Estimated by a model fitted to DFT

* polar orthorhombic hafnium oxide [Pca2_1], (Li_Hf–V_O) defect complex: surrogate HSE06 E_bind (> 0 is attractive) for Li_Hf³⁻ + V_O⁺ -> (Li_Hf-V_O)²⁻ 1.37 eV